Output of a DFT surrogate.

| Compound | Symmetry | Case | Functional | Remark | Result |
|---|---|---|---|---|---|
| orthorhombic ZnGdCsS$_{3}$ | Cmcm, No. 63 | at 300 K | ML-r2SCAN+rVV10 | - | heat capacity weighted anharmonic linewidth percent of frequency 1.9 |
| FeInZn4 | Cmmm | - | ML-r2SCAN meta-GGA | - | lowest plasma frequency 3.7 eV |
| orthorhombic HgTb$_{6}$Se$_{4}$ | Cmcm, No. 63 | - | ML-r2SCAN+rVV10 | 4f moments left out | net magnetic moment 0.00 μB per atom |
| orthorhombic FeRuCoSi | Pmmm, No. 47 | - | ML-r2SCAN meta-GGA | - | interband ε2 (1 eV) 24 |
| tetragonal Ru$_{2}$ZrCa$_{2}$ | I4/mmm, No. 139 | - | ML-r2SCAN meta-GGA | - | interband ε2 (1 eV) 25 |
| TaN (10$\bar{1}$1) [P$\bar{6}$m2]/MnAs (10$\bar{1}$0) interface, lattice match 2 | - | - | ML-r2SCAN+rVV10 | - | contact potential -0.7 eV |
| rhombohedral KCsAs(0001) | R$\bar{3}$m, No. 166 | - | ML-r2SCAN meta-GGA | - | filled surface states above valence top 0.13 eV |
| monoclinic AlSiS$_{3}$ | C2/m, No. 12 | - | ML-r2SCAN+rVV10 | - | vibrational free energy (298 K) 23 meV/atom |
| Co (0001)/Nb$_{2}$C (01$\bar{1}$1) (anti-CdI2 type) interface | - | - | ML-r2SCAN+rVV10 | this method failed a lab check | contact angle 55 degrees |
| LaGaSe3 | Cmc21 | - | ML-r2SCAN+rVV10 and r2SCAN | - | hole polaron binding 38 meV |
| monoclinic RuNb$_{2}$S$_{6}$ | Cm, No. 8 | - | ML-r2SCAN meta-GGA | - | gap slope with pressure -25 meV/GPa |
| orthorhombic BiPSe | Pnma, No. 62 | at 300 K | ML-r2SCAN+rVV10 | - | frequency below which heat is carried (50%) 46 cm-1 |
| tetragonal PbFeSc$_{2}$C | P4/mmm, No. 123 | - | ML-r2SCAN meta-GGA | - | wavelength (dip in reflectance) 550 nm |
| Mg (0001)/NaF (110) (rock salt type) interface | - | - | ML-r2SCAN+rVV10 | - | spacing 2.4 Å |
| TiPdGe deposited on c-BN (001) | - | - | ML-r2SCAN with HSE06 band edges | this method failed a lab check | hole barrier 2.7 eV |
| cubic AgBr (silver bromide) | F$\bar{4}$3m, No. 216 | - | ML-r2SCAN meta-GGA | - | ionic permittivity 2.3 |
| trigonal MnCoIO$_{6}$ | P$\bar{3}$1c, No. 163 | - | ML-r2SCAN+U | - | estimated least direct gap 2.0 eV |
| triclinic NbZnMgLaN$_{4}$ | P1, No. 1 | - | ML-r2SCAN meta-GGA | - | hydrostatic bulk modulus 110 GPa |
| orthorhombic GaPtHo | Pnma, No. 62 | - | ML-r2SCAN meta-GGA | 4f levels left out | estimated band gap with spin-orbit coupling 0.0 eV |
| cubic zirconium oxysulfide | - | Fe substituting for Zr ($\mathrm{Fe_{Zr}}$) | ML-r2SCAN with HSE06 band edges | further charges may be stable | transition level below conduction band (0/-1) 3.1 eV |
| a-Zr–Ca–O–N (33.5 at.% Zr, 3.3 at.% Ca, 48.6 at.% O and 14.5 at.% N) | - | - | ML-r2SCAN+rVV10 | a learned potential made the glass | mean coordination of the cations 6.2 |
| a-Ti-La-Pb-O (cation ratio Ti:La:Pb = 38:39:23) | - | - | ML-r2SCAN+rVV10 | a learned potential made the glass | mean bond length 2.29 Å |
| Ba3SiTi2O9 | P-3m1 | - | ML-r2SCAN meta-GGA | - | estimated least direct gap slope with log volume -2.9 eV |
| tetragonal Ga$_{5}$Fe$_{2}$ | P4/mbm, No. 127 | - | ML-r2SCAN meta-GGA | - | vibrational free energy (600 K) -156 meV/atom |
| Pd5AuNi6 | Cmmm | - | ML-r2SCAN meta-GGA | - | reflectance (633 nm) 70 % |
| triclinic Se$_{9}$H$_{9}$BiNaO$_{7}$PS | P$\bar{1}$, No. 2 | - | ML-r2SCAN+rVV10 shifted to the HSE06 gap | - | birefringence at 589 nm 0.3 |
| Dy2Be2GeO7 | P-421m | - | ML-r2SCAN meta-GGA | - | Debye temperature 548 K |
| IrSeF | R3m | - | ML-r2SCAN+rVV10 | - | estimated least direct gap 1.9 eV |
| Y3Cu2Al7 | R-3m | - | ML-r2SCAN meta-GGA | - | net magnetic moment 0.00 μB per atom |
| monoclinic V$_{2}$FeAg$_{3}$S$_{8}$ | C2/c, No. 15 | - | ML-r2SCAN+U | - | log moment slope with log volume 0.3 |
| monoclinic TaTiCa$_{2}$N$_{4}$ | P2/m, No. 10 | - | ML-r2SCAN meta-GGA | - | reflectance (450 nm) 32 % |
| BiIrLa₂N | P4/mmm, no. 123 | - | ML-r2SCAN meta-GGA | - | interband ε2 (3 eV) 12 |